Estimates, from a fitted model

For each compound: ML-estimated band gap [eV]; ML-estimated melting point T_m [kelvin]; ML-estimated thermal conductivity [W/(m K)]; ML-estimated maximum zone-centre phonon frequency [cm⁻¹]
Si0.23TePb0.77: 0.58, 983, 0.88, 150
Zn0.59Ga0.41P0.15S0.85: 2.58, 1463, 3.09, 420
Ce0.6Gd1.4SO2: 2.55, 2345, 3.22, 480
Ge3Bi4Sb2Te4S8: 0.66, 904, 0.59, 290
Al0.3Ga0.7AsO4: 5.30, 1139, 4.47, 1000
Mg3WO6 (#148): 3.89, 2084, 4.75, 850
FeC2: 1.37, 1649, 47.7, 1000
Y0.95Ga0.05Bi2O4F: 2.94, 1432, 1.30, 640